Output of a DFT surrogate (not first-principles results).

crystal & theory & remark & work of separation [J/m^2] \\
\hline
PtNI in bilayer form & ML-r²SCAN+rVV10 & this method failed a lab check & 0.302 \\
bilayer Ta3SeI7 & ML-r²SCAN+rVV10 & this method failed a lab check & 0.264 \\
PbBi2Te2S2 in bilayer form & ML-r²SCAN+rVV10 & this method failed a lab check & 0.291 \\
AsI3 in bilayer form & ML-r²SCAN+rVV10 & this method failed a lab check & 0.209 \\
HfNCl in bilayer form & ML-r²SCAN+rVV10 & this method failed a lab check & 0.251 \\
Mn2Ga2Se5 in bilayer form & ML-r²SCAN+rVV10 & this method failed a lab check & 0.272 \\
PbAs2Te4 in bilayer form & ML-r²SCAN+rVV10 & this method failed a lab check & 0.342 \\
Ta2S in bilayer form & ML-r²SCAN+rVV10 & this method failed a lab check & 0.622 \\
VAsO3 in bilayer form & ML-r²SCAN+rVV10 & this method failed a lab check & 0.418 \\
bilayer PdYSe & ML-r²SCAN+rVV10 & this method failed a lab check & 0.415 \\
HfTiSe4 in bilayer form & ML-r²SCAN+rVV10 & this method failed a lab check & 0.306 \\